Estimated by a model fitted to DFT

AgMg (110) deposited on FeB-type TiB (101); ML-estimated r2SCAN+rVV10 (remark: this method has passed no lab check, and failed one on pairs that react); work of separation: 2.68 J m-2